| crystal | space group | case | functional | specific surface energy [J m-2] |
|---|---|---|---|---|
| Co3 Ni1 Sc4 | Im-3m | (111) surface | ML-r2SCAN | 1.9 |
| Ge3 S4 Sn1 | P3m1 | (10-12) surface | ML-PBEsol | 0.3 |
| Ir1 V7 | Im-3m | (111) surface | ML-r2SCAN | 3.1 |
| HfCu2Sn | P63/mmc | (11-20) surface | ML-r2SCAN | 1.4 |